1. amorphous 59.6Al$_2$O$_3$-32.7La$_2$O$_3$-7.7ZrO$_2$ (mol%): ML-DFT-r2SCAN (remark: a learned potential made the glass) dielectric constant κ (static) 14.9
2. amorphous 52Al$_2$O$_3$-48Ta$_2$O$_5$ (mol%): ML-DFT-r2SCAN (remark: a learned potential made the glass) dielectric constant κ (static) 12.3
3. amorphous Bi$_{48}$S$_5$Se$_{47}$: ML-DFT-r2SCAN (remark: a learned potential made the glass) dielectric constant κ (static) 30.7
4. amorphous 43.5Nb$_2$O$_5$-33.6MgO-9.2Ta$_2$O$_5$-13.7TiO$_2$ (mol%): ML-DFT-r2SCAN (remark: a learned potential made the glass) dielectric constant κ (static) 20.6